Estimates, from a fitted model

# ML-estimated band gap [eV]; ML-estimated enthalpy of formation [eV/atom]; ML-estimated melting temperature [kelvins]; ML-estimated Young's modulus [GPa]
NiS0.75Se0.25 (space group P6_3/mmc, no. 194), 0.13 -0.48 1320 110
TmAg3Se3, 1.05 -0.8 1246 51
Li3.63In1.37WO6, 2.87 -2.2 1535 154
Ga0.95Al0.05SbSe3, 1.60 -0.50 901 35.8
Fe0.9Ni0.1P4, 0.31 -0.37 1342 263
Sr6B3SbSe12, 2.15 -1.3 1201 39.9
Ag0.78Al0.7Ga0.3Se2, 2.41 -0.71 1159 49.3
K7InHg6S11, 2.45 -0.9 970 28.7
Na0.2Cu1.76Zn0.99Ge0.28Sn0.74Se4, 1.14 -0.50 1079 59
Rb0.95Li0.05SbSe2O8, 3.94 -1.3 918 44.1
BiSF, 1.73 -1.3 936 55
Sn0.18Ca0.82S, 2.72 -2.0 1845 91
Mg2CdSe3, 3.17 -1.2 1452 43.2
V2Pb3S8, 1.40 -0.68 1104 34.1
Zn0.95Mn0.05Rh2O4, 2.07 -1.2 1884 158
SiB6P, 2.90 -0.30 2150 382